compound; space group; case; theory; remark; result
C13H11NO3S; P-1, #2; -; ML-r2SCAN+rVV10; -; hole mass 9.1 m_e
K5PuO6; C2/m, #12; -; ML-DFT (r2SCAN); -; hole mass 7.1 m_e
Zn2NiTeO6; C2/c, #15; -; ML-r2SCAN+U; -; G 55 GPa
Pd9Co3B8O24; P1, #1; neutral missing O atom (v_O), O-rich; ML-r2SCAN+U; -; formation energy 3.13 eV
Zn3Rh on amorphous ZrO2; -; -; ML-DFT (r2SCAN); "a learned potential made the glass; this method failed a lab check"; effective work function 3.88 eV
Cu2GeTe2Se; Cmm2, #35; neutral missing Se atom (v_Se), Se-rich; ML-DFT (r2SCAN); -; formation energy 2.01 eV
NiZrSe2; P2/m, #10; -; ML-DFT (r2SCAN); -; G 43.7 GPa
Li3FeGe2O7; P6_3, #173; (10-10) surface; ML-DFT (r2SCAN); -; ionisation energy 5.58 eV
SrW2O6; P-31m, #162; Sr vacancy diffusion, ion charge: 2, path: the easiest; ML-r2SCAN on a learned potential's paths; -; migration energy barrier 2.04 eV
amorphous CoSiB (atomic ratio Co:Si:B = 9:69:22); -; -; ML-DFT (r2SCAN); "a learned potential made the glass; the modulus is about 15% above a fully relaxed glass's"; elastic modulus (E) 111 GPa
Th3Al2N2; C2/m, #12; -; ML-DFT (r2SCAN); -; G 60 GPa
Ge2MoS7; C2; neutral Ge vacancy, Ge-rich; ML-r2SCAN+rVV10; -; formation energy 1.90 eV
Na2CaH4; I4/mmm, #139; missing H atom (v_H); ML-r2SCAN with HSE06 band edges; further charges may be stable; trap level Et − Ev (-/0) 4.18 eV
La0.5Bi0.5Al0.25Sc0.75O3/AgNb0.25Sb0.75O3 on Na0.5Ag0.5SbO3(001); -; -; an ML model of a dielectric-dependent hybrid + SOC; this method failed a lab check; CBO (AgNb0.25Sb0.75O3 − La0.5Bi0.5Al0.25Sc0.75O3) -1.85 eV
amorphous Zr30Co50Cu20; -; -; ML-DFT (r2SCAN); a learned potential made the glass; formation energy -0.04 eV atom⁻¹
Be2Am2GeO7; P-42_1m, #113; -; ML-DFT (r2SCAN); -; G 78 GPa